Q: What does ML-r2SCAN+rVV10 with HSE06 band edges give for a fluorine atom occupying a sulfur lattice site in SSeSi (space group Cmmm, No. 65) (remark: further charges may be stable)?
A: The (+/0) thermodynamic transition level above the valence band edge is 1.13 eV.

Q: What does ML-r2SCAN give for Fe6MgMnS6Te6Tl2 (space group P-1, No. 2) (remark: without LO-TO splitting)?
A: The highest Γ-point phonon frequency is 360 1/cm.